Surrogate-model predictions

rhombohedral Ga<sub>2</sub>O<sub>3</sub>(0001)/Ar(111) junction by surrogate r²SCAN+rVV10 => work of separation 0.19 J/m^2
Cu(111)/TiTc(110) junction by surrogate r²SCAN+rVV10 => work of separation 3.95 J/m^2
YGe<sub>3</sub>(021)/ZrS(001) junction by surrogate r²SCAN+rVV10 => work of separation 0.76 J/m^2
monoclinic MoO<sub>2</sub>(100)/trigonal GeO<sub>2</sub>(10-10) junction by surrogate r²SCAN+rVV10 (remark: this method failed a lab check: work of separation) => work of separation 3.43 J/m^2
ScPt<sub>3</sub>(110)/Ba<sub>2</sub>Nb<sub>5</sub>O<sub>9</sub>(001) junction by surrogate r²SCAN+rVV10 => work of separation 1.94 J/m^2
NbSe<sub>3</sub>(10-1)/V(110) junction by surrogate r²SCAN+rVV10 => work of separation 2.56 J/m^2
P6/mmm YSi2(10-10) on Pm-3m YB6(110) by surrogate r²SCAN+rVV10 => work of separation 2.22 J/m^2
Pnma Ru4Si3(001) on P-3m1 HfS2(0001) by surrogate r²SCAN+rVV10 (remark: this method failed a lab check: work of separation) => work of separation 0.75 J/m^2
MnIr(112)/Be(0001) junction by surrogate r²SCAN+rVV10 => work of separation 3.8 J/m^2
Pd<sub>3</sub>S(001)/BaPd(010) junction by surrogate r²SCAN+rVV10 => work of separation 2.26 J/m^2
I-42m Cu2CdGeTe4(103) on R-3m NaRhO2(0001) by surrogate r²SCAN+rVV10 => work of separation 0.85 J/m^2
Li(110)/LiNbO<sub>3</sub>(11-20) junction by surrogate r²SCAN+rVV10 (remark: this method failed a lab check: work of separation) => work of separation 1.69 J/m^2
ZrN(100)/NdHg(110) junction by surrogate r²SCAN+rVV10 => work of separation 1.75 J/m^2
ScAl<sub>3</sub>(111)/Ti<sub>3</sub>AlN(110) junction by surrogate r²SCAN+rVV10 => work of separation 3.09 J/m^2
Ta<sub>5</sub>N<sub>6</sub>(0001)/ZrB<sub>2</sub>(10-11) junction by surrogate r²SCAN+rVV10 => work of separation 3.14 J/m^2
CaMoO<sub>4</sub>(001)/K<sub>2</sub>PtS<sub>2</sub>(001) junction by surrogate r²SCAN+rVV10 => work of separation 0.41 J/m^2
Pnma SnSe(100) on Fm-3m ZrO2(111) by surrogate r²SCAN+rVV10 => work of separation 0.4 J/m^2
Cmmm Ta5B6(111) on P63/mmc WS2(0001) by surrogate r²SCAN+rVV10 (remark: this method failed a lab check: work of separation) => work of separation 0.73 J/m^2
NiO(100)/CaZrO<sub>3</sub>(010) junction by surrogate r²SCAN+rVV10 => work of separation 1.88 J/m^2
I4/mmm WSi2(001) on P-4m2 InGaAs2(001) [zincblende (100)] by surrogate r²SCAN+rVV10 (remark: this method failed a lab check: work of separation) => work of separation 1.43 J/m^2
CuZn(110) on top of YAlO<sub>3</sub>(100) (orthorhombic perovskite type) by surrogate r²SCAN+rVV10 (remark: this method failed a lab check: a work of adhesion's change between two substrates) => work of separation 1.11 J/m^2